Estimated by a model fitted to DFT

estimated HSE06 predicts that substitutional Mg on the Si site and Ga at a site normally held by C on neighbouring sites in 4H-SiC (P63mc) has a binding energy (positive if they attract) (between neutral defects) of 2.14 eV.
ML-HSE06 gives the nearest-neighbour configuration of one B atom in place of a host Hf atom and the Cu interstitial in monoclinic HfO2 a pair binding energy at total charge -3 of 1.6 eV.
surrogate HSE06 gives a Si atom at an interstitial site beside substitutional N on the Si sublattice in silicon a complex binding energy for total charge -1 of 3.81 eV.
estimated HSE06 predicts that a complex of Fe at a Sr site and a Ti interstitial in tetragonal SrTiO3 (I4/mcm) has a binding energy when E_F lies at mid-gap of 1.06 eV.
surrogate HSE06 gives a Sb atom occupying a Mg site next to a Ti atom occupying a Mg site in rock-salt MgO a defect-pair binding energy for Sb_Mg(+2) + Ti_Mg(+2) → Sb_Mg–Ti_Mg(+4) of -1.34 eV.
estimated HSE06 predicts that one Sc atom in place of a host In atom and one Ca atom in place of a host In atom on neighbouring sites in bixbyite In2O3 has a neutral-state association energy of 0.34 eV.
ML-predicted HSE06 gives a single As atom replacing N as a nearest neighbour of B at a site normally held by Al in 2H-AlN a pair binding energy (As_N(+2) + B_Al(0) → As_N–B_Al(+2)) of 1.97 eV.
ML-estimated HSE06 gives the nearest-neighbour pair of the F-on-O substitution and Ba occupying one Al site in theta-Al2O3 (C2/m) a binding energy (positive if they attract) (Ba_Al(+1) + F_O(+1) → Ba_Al–F_O(+2)) of 0.48 eV.
surrogate DFT-HSE06 gives vanadium at an interstitial site complexed with hydrogen at an interstitial site in diamond-cubic Ge a binding energy of the complex (energy released on pairing) for (H_i-vanadium_i)⁰ from H_i⁻ + vanadium_i⁺ of 1.58 eV.
surrogate HSE06 predicts that one Si atom in place of a host Ga atom next to Ni substituting for Ga in zinc-blende GaAs (F-43m) has a charge-neutral pair binding energy of 1.43 eV.
ML-predicted HSE06 gives the first-neighbour pair formed by the Ni_i defect and Zn at a site normally held by Zr in monoclinic ZrO2 a binding energy for E_F pinned at mid-gap of 1.38 eV.
ML-estimated HSE06 gives Al on Hf's site next to Mg on Zr's site in HfZrO4 (Pc) (an ordered alloy) a binding energy (attraction positive) for Al_Hf(-1) + Mg_Zr(-2) → Al_Hf–Mg_Zr(-3) of -0.1 eV.
ML-HSE06 predicts that the nearest-neighbour pair of a single Sn atom replacing Si and one Fe atom in place of a host Si atom in α-quartz SiO2 has a binding energy (Fermi level at the conduction band's bottom) of -0.75 eV.
ML-predicted HSE06 predicts that N on the C sublattice in the first coordination shell of the Si_C substitutional defect in C (Fd-3m) has a charge-conserving binding energy for N_C(-1) + Si_C(0) → N_C–Si_C(-1) of 1.3 eV.
ML-HSE06 gives the nearest-neighbour configuration of interstitial Cd and Ta substituting for Cd in sphalerite-type CdTe a binding energy (positive if they attract) (Ta_Cd(+1) + Cd_i(+2) → Ta_Cd–Cd_i(+3)) of -0.34 eV.
surrogate HSE06 gives Lu replacing a Ga atom paired with a vacant Ga site in monoclinic Ga2O3 a binding energy (positive if they attract) (Lu_Ga(0) + v_Ga(-3) → Lu_Ga–v_Ga(-3)) of 0.38 eV.
ML-predicted HSE06 gives the nearest-neighbour pair of substitutional Cl on the N site and a vacancy left by a missing Ga atom in α-GaN a binding energy (positive if they attract) (Cl_N(+2) + v_Ga(0) → Cl_N–v_Ga(+2)) of 2.26 eV.
ML-predicted HSE06 predicts that substitutional chlorine on the oxygen sublattice next to chlorine replacing an oxygen atom in α-SnO (P4/nmm) has an energy lowering upon pairing, Cl_O(+1) + Cl_O(+1) → Cl_O–Cl_O(+2) of -0.13 eV.
ML-HSE06 predicts that the Mn_In-Si_Ga complex in crystalline InGaZnO4, with Ga and Zn ordered in rows has a binding energy (positive if they attract) (Mn_In(0) + Si_Ga(+1) → Mn_In–Si_Ga(+1)) of 0.05 eV.
surrogate HSE06 gives a single Mg atom replacing W adjacent to Cr at an interstitial site in bulk 2H-WSe2 a binding energy (positive if they attract) (Mg_W(-3) + Cr_i(+1) → Mg_W–Cr_i(-2)) of 2.1 eV.
estimated HSE06 gives Ga occupying one P site immediately neighbouring one Ga atom in place of a host In atom in zinc-blende InP a pair binding energy at total charge -1 of 0.3 eV.
ML-predicted HSE06 predicts that the Be_Ti-Ga_O pair in rutile TiO2 (P42/mnm) has a complex binding energy, Be_Ti(-2) + Ga_O(0) → Be_Ti–Ga_O(-2) of 0.85 eV.
ML-estimated HSE06 gives a P_Cu substitution next to a N interstitial in Cu2O (Pn-3m) a fixed-charge binding energy (q = +1) of 2.01 eV.
surrogate HSE06 predicts that La on Zr's site next to Mo on Zr's site in zircon, ZrSiO4 has a binding energy (positive if they attract) (La_Zr(-1) + Mo_Zr(+1) → La_Zr–Mo_Zr(0)) of 0.39 eV.